ML estimates for possibly hypothetical materials (not first-principles results).

Calculations on cubic LuCo2 in Fd-3m with ML-r2SCAN meta-GGA yield a charge-current spin polarization P_j of 38 %.